ML estimates for known or invented materials (not first-principles results):

ML-r2SCAN predicts that the (10-12) surface of Gd2InN (P63/mmc) has a surface formation energy of 1.1 J m⁻².